Surrogate-model predictions

Formula & Space group & System & Theory & Result \\
\hline
gallium(III) arsenide (GaAs) & - & nitrogen on the arsenic site paired with silver on the gallium site & ML-HSE06 & binding energy (positive if they attract) (between neutral defects) 0.47 eV \\
corundum (aluminium oxide) & - & hafnium on the aluminum site paired with iron on the aluminum site & estimated HSE06 & binding energy (positive if they attract) (Fe_Al(-2) + Hf_Al(-1) → Fe_Al–Hf_Al(-3)) 0.83 eV \\
α-quartz silicon dioxide & P3221, No. 154 & interstitial potassium atom paired with phosphorus on the silicon site & ML-HSE06 & binding energy (positive if they attract) (P_Si(-1) + K_i(-1) → P_Si–K_i(-2)) 0.51 eV \\
disilicon dinitride oxide (Si2N2O) & Cmc21, No. 36 & interstitial hydrogen atom paired with tungsten on the silicon site & surrogate HSE06 & binding energy (positive if they attract) (W_Si(0) + H_i(+1) → W_Si–H_i(+1)) 1.16 eV \\